Values estimated by a neural network for known or invented materials

With ML-r2SCAN+rVV10, we obtain for Ga$_{6}$H$_{14}$S$_{2}$Te (P$\bar{1}$, no. 2) a m$_{e}$* of 0.9 m_e. Calculations on a-As-Ge-Se-Si (34 at.% Ge, 17 at.% Se and 6 at.% Si, balance As) with ML-DFT-HSE06 (remark: a learned potential made the glass) yield a predicted gap without tail states of 1.6 eV. With ML-r2SCAN+rVV10 with HSE06 band edges, we obtain for Fe_Mg in MgCu2SiTe3S (No. 8) (remark: further charges may be stable) a transition level ε(0/-) measured from the VBM of 1.3 eV. Calculations on BaLu$_{2}$S$_{4}$ (Pnma, no. 62) with ML-DFT-r2SCAN yield a m$_{e}$* of 0.5 m_e.